Machine-learning estimates, not calculations

{"formula": "BaAg5(0001) (P6/mmm)/TeO3(0001) (R-3c) interface", "xc": "ML-predicted r2SCAN+rVV10", "remark": "this method failed a lab check: work of separation", "work of separation W_sep [J m⁻²]": 3.46}
{"formula": "V3S(110) (I-42m)/CuInSe2(110) (I-42d) interface", "xc": "ML-predicted r2SCAN+rVV10", "remark": "this method failed a lab check: work of separation", "work of separation W_sep [J m⁻²]": 1.49}